Estimated by a model fitted to DFT

ML-estimated r2SCAN+rVV10 predicts that CoAl(110) on WB(112) (α-MoB structure) (remark: this method has passed no lab check, and failed one on pairs that react) has a W_sep of 3.9 J/m².
ML-estimated r2SCAN+rVV10 predicts that Pm-3m ScRh3(110) with a Fm-3m Co2MnGa(110) overlayer has a W_sep of 4.4 J/m².
ML-estimated r2SCAN+rVV10 gives Pnma NiSi(011) with a P4_2/mnm TaO2(100) overlayer a W_sep of 1.4 J/m².
ML-estimated r2SCAN+rVV10 predicts that Pm-3m CoGa(110) on R-3m KHoS2(10-14) (remark: this method failed a lab check: work of separation) has a W_sep of 1.1 J/m².
ML-estimated r2SCAN+rVV10 gives P-3m1 MgAl2C2(0001) with a Fm-3m Li3Sb(111) overlayer a W_sep of 0.9 J/m².
ML-estimated r2SCAN+rVV10 predicts that rutile-type RuO2(110) covered by Hf(0001) (remark: this method has passed no lab check, and failed one on pairs that react) has a W_sep of 5.7 J/m².
ML-estimated r2SCAN+rVV10 gives P2_1/m TiS3(10-1) with a Pm-3m RbGeI3(110) overlayer a W_sep of 0.2 J/m².
ML-estimated r2SCAN+rVV10 predicts that Pnma SrCaSn(100) with a Pbam Y4C5(010) overlayer (remark: this method failed a lab check: work of separation) has a W_sep of 1.2 J/m².
ML-estimated r2SCAN+rVV10 gives Pa-3 CuS2(110) on Cmcm FeAl6(001) a W_sep of 2.9 J/m².
ML-estimated r2SCAN+rVV10 gives P-4m2 AlInP2(100) [zincblende (110)] with a Fm-3m LiF(100) overlayer a W_sep of 0.3 J/m².
ML-estimated r2SCAN+rVV10 predicts that Fm-3m BaTe(100) with a Fm-3m TaC(100) overlayer (remark: this method failed a lab check: work of separation) has a W_sep of 0.7 J/m².
ML-estimated r2SCAN+rVV10 predicts that P-62m SrAs(10-10) with a Pm-3m LaMg(100) overlayer (remark: this method failed a lab check: work of separation) has a W_sep of 1.4 J/m².
ML-estimated r2SCAN+rVV10 predicts that P-3m1 MgI2(01-11) with a Pnnm FeAs2(001) overlayer has a W_sep of 0.6 J/m².
ML-estimated r2SCAN+rVV10 predicts that P6_3/mmc LiO(10-12) with an Im-3m V(100) overlayer (remark: this method failed a lab check: work of separation) has a W_sep of 8 J/m².
ML-estimated r2SCAN+rVV10 gives I222 Ag2BaSnS4(001) with a Pa-3 MgTe2(100) overlayer a W_sep of 0.7 J/m².
ML-estimated r2SCAN+rVV10 gives Ga2O3(100) (β-gallia type) covered by AgMg(110) (remark: this method failed a lab check: a work of adhesion's change between two substrates) a W_sep of 0.8 J/m².